{"formula": "Pt on top of InP (001)", "xc": "ML-r2SCAN", "interfacial energy [J/m²]": -1.1}
{"formula": "ZrBi on top of InGaAs2 (001)", "xc": "ML-r2SCAN", "interfacial energy [J/m²]": 0.0}
{"formula": "RhGe on top of O-terminated diamond (111)", "xc": "ML-r2SCAN", "interfacial energy [J/m²]": -2.3}
{"formula": "Nb3Au on CdZnTe2(001)", "xc": "ML-r2SCAN", "interfacial energy [J/m²]": 0.8}
{"formula": "VP on top of α-Ga2O3 (0001)", "xc": "ML-r2SCAN", "interfacial energy [J/m²]": 0.2}
{"formula": "PdCu3 on GaN(000-1)", "xc": "ML-r2SCAN", "interfacial energy [J/m²]": 1.5}
{"formula": "ZrZn on top of ZnSe (001)", "xc": "ML-r2SCAN", "interfacial energy [J/m²]": 0.0}
{"formula": "LaZn on top of Si (110), with interfacial Ca", "xc": "ML-r2SCAN", "interfacial energy [J/m²]": -0.6}
{"formula": "TiN on AlP(001)", "xc": "ML-r2SCAN", "interfacial energy [J/m²]": 1.8}
{"formula": "YIr on ZnO(10-10)", "xc": "ML-r2SCAN", "interfacial energy [J/m²]": -2.4}
{"formula": "TiRh3 on top of 3C-SiC (001)", "xc": "ML-r2SCAN", "interfacial energy [J/m²]": 1.4}
{"formula": "TiNi on top of Cd2SeTe (001)", "xc": "ML-r2SCAN", "interfacial energy [J/m²]": 0.2}